A fitted model's guesses for materials that may not exist (not simulated directly).

crystal  space group  method  electron effective mass m* [mₑ]
tetragonal C8H16O4  #79  ML-r2SCAN+rVV10  1.8
monoclinic Tl2Cr2GeSe6  #12  ML-r2SCAN+rVV10  0.9
MnV5As6O24  C2/c  ML-DFT-r2SCAN  11
BeS  P63mc  ML-DFT-r2SCAN  0.4
rhombohedral CaMgSe2  #166  ML-r2SCAN+rVV10  0.4
CsAgZnCl4  P21/m  ML-r2SCAN+rVV10  0.4
trigonal CaMn2O8  #164  ML-r2SCAN+rVV10  2.7
SrMg2ZnF8  Cmmm  ML-DFT-r2SCAN  0.6
cubic Fr2NiF6  #225  ML-r2SCAN+U  8
BaSr2Y6O12  P-6  ML-DFT-r2SCAN  0.8
trigonal Rb2Ge4O7  #164  ML-DFT-r2SCAN  0.8
orthorhombic BiNiRh3S7  #39  ML-r2SCAN+U  1.1
CsBiTiO4  Pca21  ML-r2SCAN+rVV10  1.8
monoclinic LiY2CuSe4  #10  ML-DFT-r2SCAN  0.5
triclinic C12H26Cl2Br2S4Pd  #2  ML-r2SCAN+rVV10  7
Ra2AlClO6  R3  ML-DFT-r2SCAN  0.9
triclinic AlGa3Bi2Te2Se6S  #2  ML-r2SCAN+rVV10  0.5
NaCl·H2O  Pmma  ML-r2SCAN+rVV10  0.4
Cs4UZn2Br12  R32  ML-r2SCAN+rVV10  17
Sr7Hf15ThO39  Pnc2  ML-DFT-r2SCAN  1.3
CsVTeO6  Imma  ML-DFT-r2SCAN  2.0
tetragonal Na2VOCl5  #107  ML-DFT-r2SCAN  4
monoclinic Rb4FeCrO8  #8  ML-r2SCAN+U  19
La7Nb3AlO25  P-1  ML-DFT-r2SCAN  14